Machine-learning estimates for materials that may not exist (not simulated directly):

Q: What does ML-r²SCAN give for the (103) surface of Cd2Tl5 (I4/mmm)?
A: The work function φ is 3.73 eV.

Q: What does ML-r²SCAN give for Ba12La4InGa7O30 (#15)?
A: The shear modulus of elasticity is 42.2 GPa.

Task: estimate the ML model of a dielectric-dependent hybrid with spin–orbit coupling result for the KTaO3/Na0.5K0.5TaO3 interface, (001) orientation, at the in-plane lattice constant of KTa0.25Nb0.75O3 (remark: this method failed a lab check).
Answer: Ec(K0.5Na0.5TaO3) - Ec(KTaO3) 0.12 eV

Q: What does ML-r²SCAN with HSE06's shift give for amorphous Zr65Si15B11Fe9 oxynitride with 7% N (remark: a learned potential made the glass; this method failed a lab check)?
A: The predicted Tauc optical gap is 4.31 eV.

Q: What does ML-HSE06 give for the (211) surface of CsRbTe (F-43m) (from the bulk band edges)?
A: The IP is 3.81 eV.

Q: What does ML-r²SCAN give for Sc16Si11Te (#147)?
A: The bulk elastic modulus is 88 GPa.

Q: What does ML-r²SCAN give for Na2Ca3U6O22 (#71)?
A: The optical permittivity ε_opt is 4.62.

Q: What does ML-HSE06 give for Si11Te25Se64 glass (remark: a learned potential made the glass)?
A: The predicted band gap excluding tail states is 1.83 eV.

Q: What does ML-r²SCAN+rVV10 give for Nb3VFeTe14 (#8)?
A: The bulk elastic modulus is 29.6 GPa.

Q: What does ML-r²SCAN give for K2LiPdF6 (#139)?
A: The predicted E_gap is 0.92 eV.

Task: estimate the ML-r²SCAN+rVV10 result for InAl4Sb5 (#82) (at a temperature of 300 K).
Answer: isotopically pure lattice thermal conductivity 20.6 W m-1 K-1

Q: What does an ML model of a learned potential give for (SiO2)0.817(Ta2O5)0.136(Y2O3)0.047 glass?
A: The density is 3.55 g cm⁻³.